Approximate values: calculated results with some random noise added.

Note on Au-doped Ni at 400 K: Gibbs free energy of grain boundary segregation with approximate r²SCAN is -0.53 eV.
Result for N-doped Rh at 650 K, approximate r²SCAN level, Gibbs free energy of grain boundary segregation: -1.06 eV.
At the approximate r²SCAN level, the Gibbs free energy of grain boundary segregation for Hf in Ag at 800 K is 0.07 eV.
Here the Gibbs free energy of grain boundary segregation for Ti-doped Rh at 400 K is given by approximate r²SCAN as about -0.27 eV.
Method: approximate r²SCAN; property: Gibbs free energy of grain boundary segregation; structure: Mg-doped Ni at 600 K; value: about -0.61 eV.
